ML estimates for real and hypothetical materials (not first-principles results).

| Formula | Space group | Functional | Rigidity modulus [GPa] |
|---|---|---|---|
| Ir2Sb2ScV | Pmn21 | ML-r2SCAN meta-GGA | 67 |